Calculated results with some random noise added

## sapphire (Al2O3), C_Al center
approximate HSE06 results
ε(-1/0) − E_v: 4.67 eV

## ZnO (P63mc), Li migration by the vacancy mechanism, wurtzite, on Zn's site, paired with a vacancy of Zn, charge -3
approximate r2SCAN results
remark: The guest and the vacancy have formal charges of one sign, so they may repel, and be kept together only by the definition
E_m in the (0 0 1) plane: 0.89 eV

## 4H-SiC (P63mc), B on C's site next to Be on Si's site
approximate HSE06 results
remark: B_C–Be_Si(+3) can rearrange into a lower defect; B_C–Be_Si(+2) can rearrange into a lower defect; B_C–Be_Si(+2) has rearranged away from the named sites; B_C–Be_Si can rearrange into a lower defect
ε(+2/+3) − E_v: 0.52 eV

## monoclinic HfO2 (P21/c), N_i–Si_Hf
approximate HSE06 results
remark: N_i can rearrange into a lower defect
binding energy (Si_Hf^{×} + N_i^{••} → (Si_Hf–N_i)^{••}, positive means attraction): 2.31 eV

## zircon-type ZrSiO4 (I41/amd), interstitial Ni (Ni_i) diffusion, q = 0
approximate r2SCAN results
migration energy barrier along the [0 0 1] direction: 0.09 eV

## SnO2 (P42/mnm), Nb migration by the vacancy mechanism, rutile, on Sn's site, paired with a vacancy of Sn, charge -3
approximate HSE06 results
migration energy barrier along the [0 0 1] direction: 4 eV

## rock-salt ZrN (Fm-3m), diffusion of Zr-site Pd via Zr vacancies
approximate r2SCAN results
migration barrier for 3D percolation: 2.79 eV

## zinc-blende SiGe, Vac_Si–C_Si, atomically ordered alloy
approximate HSE06 results
remark: C_Si–v_Si(-2) can rearrange into a lower defect; C_Si–v_Si(-3) can rearrange into a lower defect; C_Si–v_Si can rearrange into a lower defect; at or just beyond a band edge in HSE06
ε(-3/-2) − E_v: 1.08 eV

## tetragonal SnO (P4/nmm), diffusion of O-site Cl via O vacancies, q = +1
approximate HSE06 results
E_m in the (0 0 1) plane: 1.42 eV

## fcc Rh (Fm-3m), diffusion of Rh-site Ga via Rh vacancies
approximate r2SCAN results
migration barrier for 3D percolation: 1.91 eV

## wurtzite AlN (P63mc), N_i–Si_Al
approximate HSE06 results
ε(0/+1) − E_v: 1.72 eV

## monoclinic ZrO2 (P21/c), Ca on Zr's site next to Cl on O's site
approximate HSE06 results
remark: the host may rearrange around Ca_Zr–Cl_O(+1); the host may rearrange around Ca_Zr(0)
binding energy (Ca_Zr^{×} + Cl_O^{•} → (Ca_Zr–Cl_O)^{•}, positive means attraction): 1.45 eV

## ZnGaInO4 (P2/m), H_i–Li_Zn, atomically ordered alloy
approximate HSE06 results
binding energy (n-type limit, E_F = E_c, positive means attraction): 0.62 eV

## 2H-MoS2 (P63/mmc), Vac_S–Nb_Mo
approximate HSE06 results
ε(-2/-1) − E_v: 0.78 eV

## orthorhombic YF3 (Pnma), interstitial Ca (Ca_i) diffusion, q = +2
approximate r2SCAN results
migration energy barrier along the [0 1 0] direction: 1.21 eV

## α-quartz SiO2 (P3221), diffusion of O-site S via O vacancies, q = +2
approximate r2SCAN results
remark: r2SCAN's barrier changed by +0.54 eV from the smaller supercell to the larger, so it may not be converged in the cell's size; The r2SCAN search in 72 sites also met a path whose top is at only about 2.7 eV; The lowest form's or the saddle's largest moves, in the smaller cell and then in HSE06, add up to over 0.8 Å, so HSE06's value is less sure
migration barrier for 3D percolation: 3.17 eV

## Si2N2O (Cmc21), Vac_O center
approximate HSE06 results
ε(0/+2) − E_v: 1.44 eV

## rhombohedral AlLaO3, Mg_Al–Mg_Al
approximate HSE06 results
remark: the host may rearrange around Mg_Al–Mg_Al(+2); the host may rearrange around Mg_Al–Mg_Al(+1)
ε(+1/+2) − E_v: 0.12 eV

## B3 AlAs, Si_Al–Si_Al
approximate HSE06 results
binding energy (Si_Al^{•} + Si_Al^{•} → (Si_Al–Si_Al)^{••}, positive means attraction): -0.35 eV

## fluorite-type NiSi2 (Fm-3m), interstitial C (C_i) diffusion
approximate r2SCAN results
migration barrier for 3D percolation: 0.56 eV

## hexagonal La2O3 (P-3m1), Al on La's site next to a vacancy of O
approximate HSE06 results
binding energy (Al_La′ + Vac_O^{×} → (Al_La–Vac_O)′, positive means attraction): 0.15 eV

## cubic Sc2O3 (Ia-3), Vac_O center
approximate HSE06 results
remark: at or just beyond a band edge in HSE06
E_c − ε(-2/-1): -0.27 eV

## diamond-cubic C (Fd-3m), interstitial Cl (Cl_i) diffusion, q = +1
approximate r2SCAN results
migration barrier for 3D percolation: 0.65 eV

## β-Ga2O3, Vac_O–Sn_Ga
approximate HSE06 results
binding energy (neutral pair from neutral constituents, positive means attraction): 0.34 eV

## LiTaO3 (R3c), N migration by the vacancy mechanism, rhombohedral, on O's site, paired with a vacancy of O, charge +1
approximate r2SCAN results
E_m in the (0 0 1) plane: 2.11 eV

## zircon-type HfSiO4 (I41/amd), interstitial S (S_i) diffusion, q = +2
approximate HSE06 results
migration energy barrier along the [0 0 1] direction: 1.42 eV

## diamond-cubic Ge (Fd-3m), O_i–F_i
approximate HSE06 results
ε(-1/+1) − E_v: -0.05 eV

## diamond-cubic Si (Fd-3m), diffusion of Si-site Se via Si vacancies, q = 0, unpaired electrons: 2
approximate HSE06 results
remark: If the spin changes on the way, to 0 unpaired electrons, the barrier in r2SCAN could be as low as 2.00 eV; If the spin changes on the way, to 0 unpaired electrons, the barrier in HSE06 could be as low as 2.01 eV
migration barrier for 3D percolation: 1.84 eV

## rutile GeO2 (P42/mnm), Si on Ge's site next to a vacancy of Ge
approximate HSE06 results
remark: Si_Ge–v_Ge can rearrange into a lower defect; v_Ge can rearrange into a lower defect
binding energy (Si_Ge^{×} + Vac_Ge′′ → (Si_Ge–Vac_Ge)′′, positive means attraction): 0.26 eV

## 2H-WSe2 (P63/mmc), Cl on Se's site next to O on Se's site
approximate HSE06 results
ε(0/+1) − E_v: 1.36 eV

## c-In2O3, H_i–Sn_In
approximate HSE06 results
binding energy (Sn_In^{•} + H_i^{•} → (Sn_In–H_i)^{••}, positive means attraction): -0.49 eV

## cubic BAs (F-43m), Vac_B center
approximate HSE06 results
remark: at or just beyond a band edge in HSE06
E_c − ε(0/+1): 1.96 eV